Estimated by a model fitted to DFT

R-3m PdCoO2(0001) on P63/mmc Ti2InN(0001)
functional: surrogate r2SCAN+rVV10
work of separation: 6.8 J/m²

tetragonal Zr2Si (001)/tetragonal V5Si3 (100) stack
functional: surrogate r2SCAN+rVV10
work of separation: 4.4 J/m²

La(111) on Ta2C(01−12) (anti-CdI2 structure)
functional: surrogate r2SCAN+rVV10
remark: this method has passed no lab check, and failed one on pairs that react
work of separation: 3 J/m²

Ce(001) on Co-ended CoSi(111) (FeSi structure)
functional: surrogate r2SCAN+rVV10
remark: this method has passed no lab check, and failed one on pairs that react
work of separation: 3.5 J/m²

cubic BP (100)/rhombohedral Ga3PO7 (11-20) stack
functional: surrogate r2SCAN+rVV10
work of separation: 2.9 J/m²

film of Ni (001) on 4H-structured SiC (10−10)
functional: surrogate r2SCAN+rVV10
remark: this method failed its lab check
work of separation: 3.8 J/m²

cubic NbRuSb (100)/SiC (100) (F-43m) stack
functional: surrogate r2SCAN+rVV10
work of separation: 4.3 J/m²

P63/mmc Ta4AlC3(0001) on Im-3m Ta(111)
functional: surrogate r2SCAN+rVV10
work of separation: 4.3 J/m²